Surrogate-model predictions

Calculations on a complex of substitutional Te on the O site and substitutional Nb on the Hf site in hafnia (No. 29) with ML-hybrid DFT (HSE06) (remark: shallow levels aren't counted) yield a (+3/+1) defect level above the top of the valence band of 1.71 eV.